potassium rubidium aluminum oxide (KRb₂Al₃O₆) in Pna2₁ | ML-r2SCAN | sub-gap reflectivity R: 0.0564